## Ru<sub>3</sub>FeGe<sub>4</sub> (ruthenium iron germanide) in Pm
ML-r2SCAN meta-GGA results
estimated VBM–CBM gap: 0.00 eV